Estimates from a network trained on simulations for known or invented materials (not calculations)

formula	space group	system	theory	remark	result
intermetallic CeZn3	Pnma	-	ML-DFT (r2SCAN)	-	mass density 7.27 g/cm³
SrMg2Hf2O7	I4/mmm	-	ML-DFT (r2SCAN)	-	valence-band density-of-states effective mass 3.73 m₀
Ni2GeTe5	P21/m	-	ML-r²SCAN+rVV10	-	minimum plasma frequency 2.42 eV
BaY4Si5O17	P21/m	H_i, growth conditions most conducive to defect formation	ML-r²SCAN with HSE06 band edges	further charges may be stable	defect formation energy at the valence band maximum (q = +1) -2.18 eV
Ti2MnRu2AuAl2	P-4m2	-	ML-DFT (r2SCAN)	-	second-order elastic constant C44 109.6 GPa
Ba(BiF4)2	C2/m	-	ML-DFT (r2SCAN)	-	phonon free energy at 600 K -142 meV/atom
MgZn4CrSn2Te9	C2	-	ML-DFT (r2SCAN)	-	Young's modulus E 36.7 GPa
potassium silver neptunium fluoride (KAgNpF6)	P-31c	-	ML-r²SCAN shifted to the HSE06 gap	-	Δn (long-wavelength limit) 0.047
GaGeSbO6	P42nm	-	ML-r²SCAN+U and HSE06	-	maximum piezoelectric strain constant in shear 0.48 pC/N
rubidium sodium cadmium chloride (RbNaCdCl4)	P21/m	-	ML-r²SCAN+rVV10	-	n-type DOS effective mass 0.49 m₀
intermetallic Mn2Fe3Pd3	P-4m2	-	ML-DFT (r2SCAN)	-	interband contribution to ε_2 at 3 eV 13.7
TaCuSiNi5Au2	Cmmm	-	ML-DFT (r2SCAN)	-	reflectivity at 633 nm 60.7 %
strontium lutetium oxide (Sr2Lu2O5)	I-42m	-	ML-DD-r²SCANH with spin-orbit coupling	-	offset of the lowest direct gap above the band gap computed with DD-r²SCANH 0.010 eV
Fe3Cu3Ge6O	Immm	-	ML-DFT (r2SCAN)	-	average phonon frequency 185 cm^-1
LiF(100)/MgAl2O4(110) stack	-	-	ML-r²SCAN+rVV10	-	minimum distance across the interface d_min 1.82 Å
calcium magnesium bismuth selenide (CaMg2Bi3Se3)	C2/m	-	ML-r²SCAN+rVV10	-	Debye temperature θ_D from the average phonon frequency 247 K
NaNbN2	I-42d	-	ML-r²SCAN shifted to the HSE06 gap	-	refractive index for 589 nm light polarised parallel to the c-axis 2.50
Zn4GaGeC2	P-6m2	-	ML-DFT (r2SCAN)	-	interband contribution to ε_2 at 1 eV 23.1
intermetallic Co3RuIr4	P4/mmm	-	ML-DFT (r2SCAN)	-	minimum principal-axis bare plasma energy ħω_p,min 4.43 eV
K2Na2Ni3P2Pd3	Pbam	-	ML-DFT (r2SCAN)	-	N(E_F) 0.362 per eV per atom
Cs3Al6H12Se4Br	P63mc	-	ML-DFT (r2SCAN)	-	refractive index 1.82
barium cobalt oxide (Ba2Co9O14)	R-3	-	ML-r²SCAN+U	-	hole effective mass m_h* in the (001) plane 7.8 m₀
Fm-3m Ca(100) on Pnnm In4Se3(010)	-	-	ML-r²SCAN+rVV10	-	minimum distance across the interface d_min 2.78 Å
Al2O(SeO3)2	Pba2	N_O	ML-DD-RSH-CAM	further charges may be stable	(0/−) level's depth below the conduction band minimum 3.95 eV